Rough figures, taken from calculations and perturbed at random

| Compound | Symmetry | Case | Theory | Binding energy (positive if they attract) (between neutral defects) [eV] |
|---|---|---|---|---|
| orthorhombic HfO$_{2}$ | Pca2$_{1}$ | nearest-neighbor Y$_\text{Hf}$–Si$_\text{Hf}$ pair | approximate hybrid DFT (HSE06) | 0.46 |